Task: estimate the ML-r2SCAN+rVV10 result for the In(001)–WSi2N4 monolayer interface.
Answer: ideal work of separation (unrelaxed) 0.31 J/m²